The ML-estimated energy gap of PSBr is 2.72 eV at ambient temperature.

The ML-estimated energy gap of Rb2Se4Ni3 is 0.80 eV at ambient temperature.

The ML-estimated energy gap of Li0.8Cu1.2CdGeS4 is 2.50 eV at ambient temperature.

The ML-estimated energy gap of Ba7MgTe4O16 (Pnnm) is 3.56 eV at ambient temperature.